{"compound": "intermetallic Mg2Pd8Ir", "space_group": "#12", "method": "ML-DFT-r2SCAN", "ε2 at 1.5 eV excluding the intraband (Drude) term": 33.5}
{"compound": "Sc3Au2Se4", "space_group": "C2/m", "method": "ML-DFT-r2SCAN", "ε2 at 1.5 eV excluding the intraband (Drude) term": 6.14}
{"compound": "intermetallic SrCaGa2", "space_group": "#38", "method": "ML-DFT-r2SCAN", "ε2 at 1.5 eV excluding the intraband (Drude) term": 16.6}
{"compound": "intermetallic UTi3Tc4", "space_group": "#47", "method": "ML-DFT-r2SCAN", "ε2 at 1.5 eV excluding the intraband (Drude) term": 27.8}
{"compound": "intermetallic Mg2Sc5Co4", "space_group": "#71", "method": "ML-DFT-r2SCAN", "ε2 at 1.5 eV excluding the intraband (Drude) term": 25.1}
{"compound": "Bi2Nb4Y3La9S6", "space_group": "#160", "method": "ML-DFT-r2SCAN", "ε2 at 1.5 eV excluding the intraband (Drude) term": 18.9}
{"compound": "BaYTa2ZnSnIr3", "space_group": "I4/m", "method": "ML-DFT-r2SCAN", "ε2 at 1.5 eV excluding the intraband (Drude) term": 17.0}
{"compound": "intermetallic Ba2Ag3ZnSn4", "space_group": "#115", "method": "ML-DFT-r2SCAN", "ε2 at 1.5 eV excluding the intraband (Drude) term": 12.5}
{"compound": "Hf3Ru4Sb", "space_group": "R-3m", "method": "ML-DFT-r2SCAN", "ε2 at 1.5 eV excluding the intraband (Drude) term": 17.5}
{"compound": "MgPdCuIn", "space_group": "F-43m", "method": "ML-DFT-r2SCAN", "ε2 at 1.5 eV excluding the intraband (Drude) term": 0.89}
{"compound": "molybdenum tungsten aluminum telluride (Mo4WAlTe2)", "space_group": "#187", "method": "ML-DFT-r2SCAN", "ε2 at 1.5 eV excluding the intraband (Drude) term": 22.6}
{"compound": "Pd6GeLa", "space_group": "#123", "method": "ML-DFT-r2SCAN", "ε2 at 1.5 eV excluding the intraband (Drude) term": 30.6}
{"compound": "intermetallic La2PdGa6", "space_group": "#38", "method": "ML-DFT-r2SCAN", "ε2 at 1.5 eV excluding the intraband (Drude) term": 30.7}
{"compound": "Y2GeSi", "space_group": "#38", "method": "ML-DFT-r2SCAN", "ε2 at 1.5 eV excluding the intraband (Drude) term": 12.5}
{"compound": "intermetallic ScAgAu2Zn2", "space_group": "#164", "method": "ML-DFT-r2SCAN", "ε2 at 1.5 eV excluding the intraband (Drude) term": 19.0}
{"compound": "intermetallic La2Ir3ZnIn4", "space_group": "#115", "method": "ML-DFT-r2SCAN", "ε2 at 1.5 eV excluding the intraband (Drude) term": 19.5}